{"formula": "Ga₂AlP₃", "sg": "I4̄m2, #119", "xc": "ML-G0W0 with spin-orbit coupling", "predicted band gap [eV]": 2.42}
{"formula": "SrH₁₂Pt₂N₆", "sg": "P2₁/c, #14", "xc": "ML-HSE06 hybrid DFT", "predicted band gap [eV]": 2.49}
{"formula": "Rb₂NaSrCl₅", "sg": "P3, #143", "xc": "ML-DD-r²SCANH with spin-orbit coupling", "predicted band gap [eV]": 8.63}
{"formula": "rubidium hexafluoroarsenate(V)", "sg": "R3̄m, #166", "xc": "ML-HSE06+D3", "predicted band gap [eV]": 8.21}